{"formula": "ErH₂ on ZnO(0001̄)", "xc": "ML-r²SCAN with HSE06 band edges", "remark": "this method failed a lab check; 4f levels left out", "electron barrier height [eV]": 0.0}